ML-r2SCAN+rVV10 with HSE06 band edges predicts that Mn on Mg's site in MgHgTe2 (space group I-42d) (in the growth that favours it most) (remark: further charges may be stable) has a formation energy with the Fermi level at midgap of -0.09 eV. ML-r2SCAN with HSE06 band edges predicts that a Sn-on-F antisite (Sn$_\text{F}$) in InSnF$_{3}$ (space group Cmc2$_{1}$) (optimal growth conditions for forming the defect) (remark: further charges may be stable) has a formation energy with the Fermi level at midgap of 1.79 eV. ML-r2SCAN+rVV10 with HSE06 band edges gives substitutional Sr on the In site (Sr$_\text{In}$) in InAl$_{3}$As$_{4}$ (space group P$\bar{4}$3m) (optimal growth conditions for forming the defect) (remark: further charges may be stable) a formation energy with the Fermi level at midgap of 2.45 eV. ML-r2SCAN with HSE06 band edges gives an O monovacancy (V$_\text{O}$) in beryllium carbonate (BeCO$_{3}$) (space group P3$_{1}$21) (optimal growth conditions for forming the defect) (remark: further charges may be stable) a formation energy with the Fermi level at midgap of 2.73 eV.